Estimated by a model fitted to DFT

ML-estimated r2SCAN+rVV10 predicts that Ccce AuSn4(001) on P-3m1 Sb2Te(0001) has a work of separation of 0.5 J/m^2. ML-estimated r2SCAN+rVV10 gives P63/mmc Os(0001) on P63/mmc Pt2Si3(0001) a work of separation of 3.4 J/m^2. ML-estimated r2SCAN+rVV10 gives a film of 3C-Ag(110) on δ-TaNi3(100) a work of separation of 2.8 J/m^2. ML-estimated r2SCAN+rVV10 gives a film of orthorhombic Mo2C(101) on face-centered cubic Th(110) a work of separation of 3.7 J/m^2. ML-estimated r2SCAN+rVV10 predicts that a film of trigonal Ti3O(10-10) on L12 VRh3(110) has a work of separation of 5.1 J/m^2. ML-estimated r2SCAN+rVV10 gives P-3m1 MgI2(0001) on I41/a BaWO4(101) a work of separation of 0.2 J/m^2. ML-estimated r2SCAN+rVV10 predicts that a film of α-Co2Si(100) on 1T-PtTe2(0001) has a work of separation of 2.2 J/m^2. ML-estimated r2SCAN+rVV10 gives a film of trigonal IrGe4(10-10) on orthorhombic YCuS2(100) (remark: this method failed a lab check: work of separation) a work of separation of 0.9 J/m^2. ML-estimated r2SCAN+rVV10 gives a Ca(111) coating on S-terminated 211 MAX-type Ti2SC(0001) (remark: this method has passed no lab check, and failed one on pairs that react) a work of separation of 2.8 J/m^2. ML-estimated r2SCAN+rVV10 predicts that a film of cubic Cu3NbS4(100) on hexagonal TlInS2(10-10) has a work of separation of 0.7 J/m^2. ML-estimated r2SCAN+rVV10 predicts that a film of cubic Fe(110) on TiAl3-type NbGa3(101) has a work of separation of 3.8 J/m^2. ML-estimated r2SCAN+rVV10 gives a film of orthorhombic Ca3SiO(100) on trigonal SiO2(10-11) a work of separation of 2.3 J/m^2.